Predictions of a model fitted to DFT for materials that may not exist (not first-principles results):

With ML-HSE06 with spin–orbit coupling, we obtain for the InP/Al$_{0.0625}$Ga$_{0.9375}$As$_{0.75}$Sb$_{0.25}$ interface on a (001) GaAs substrate (remark: this method failed a lab check) a valence band discontinuity ΔE$_v$ (positive if higher in InP) of -0.64 eV. Calculations on monolayer α-In$_2$Se$_3$ (octahedral In down) supported on Ga(010) with ML-r2SCAN+rVV10 with HSE06 band edges (remark: this method failed a lab check) yield an n-type Schottky barrier height of -0.27 eV. With ML-r2SCAN with HSE06 band edges, we obtain for As-site Pt (PtAs) in scheelite-type LuAsO$_4$ (remark: further charges may be stable) an acceptor level (0/−1) above E$_v$ of 2.87 eV. Calculations on the In$_{0.875}$Ga$_{0.125}$As$_{0.1875}$P$_{0.8125}$/AlSb$_{0.875}$As$_{0.125}$ interface on a (001) InP substrate with ML-HSE06 with spin–orbit coupling (remark: this method failed a lab check) yield a valence band discontinuity ΔE$_v$ (positive if higher in In$_{0.875}$Ga$_{0.125}$As$_{0.1875}$P$_{0.8125}$) of -0.69 eV. With ML-DFT-r2SCAN, we obtain for RhSc$_2$Ge$_3$ (P6$_3$/mmc) a G of 60 GPa. Calculations on Ir on Ca's site in CaSiS3 (Pnma) with an ML model of the study of a defect (r2SCAN, against HSE06's band edges, with one trapped carrier's self-interaction removed) (remark: further charges may be stable) yield a defect formation enthalpy at mid-gap E$_F$ under the growth conditions most favourable to the defect of 1.58 eV. With ML-r2SCAN+rVV10 with HSE06 band edges, we obtain for Ga(010) deposited on BaO-terminated cubic perovskite-type BaSnO$_3$(001) an n-type Schottky barrier height of -0.47 eV. With ML-DFT-r2SCAN, we obtain for Mg$_3$YN$_3$(210) (Pnma) (from the bulk band edges) an IP of 3.65 eV.